Output of a DFT surrogate for possibly hypothetical materials

[ML-r2SCAN] TiRh3In2 (space group P-3m1): C12 = 149 GPa
[ML-r2SCAN] Sr3Fe3NbGe2O14 (space group P321): C12 = 70 GPa
[ML-r2SCAN] V6RhAs (space group P63mc): C12 = 154 GPa
[ML-r2SCAN] AlF3 (space group Cmmm): C12 = 39 GPa
[ML-r2SCAN] NdCo2Si2 (space group I4/mmm): C12 = 79 GPa
[ML-r2SCAN+rVV10] AgAu2Cl8 (space group P-1): C12 = 10 GPa
[ML-r2SCAN+rVV10] Si11H10Cu2Cl2N2Se (space group P-1): C12 = 12 GPa
[ML-r2SCAN+rVV10] C8H9P3O (space group P-1): C12 = 7 GPa
[ML-r2SCAN] Fe2NiIr3C6 (space group Amm2): C12 = 161 GPa
[ML-r2SCAN] Zr2In2N (space group R-3m): C12 = 68 GPa
[ML-r2SCAN] Mg2PtIr3Si4 (space group P-4m2): C12 = 150 GPa
[ML-r2SCAN] Zr3Al3Co4Rh2 (space group P-3m1): C12 = 105 GPa
[ML-r2SCAN+rVV10] C22H12NiO8 (space group P-1): C12 = 16 GPa
[ML-r2SCAN] HoGdO3 (space group P21/m): C12 = 90 GPa
[ML-r2SCAN+rVV10] Sr2Te2Bi2As (space group P-4): C12 = 29 GPa
[ML-r2SCAN] Mg4Si2PdZn (space group R-3m): C12 = 59 GPa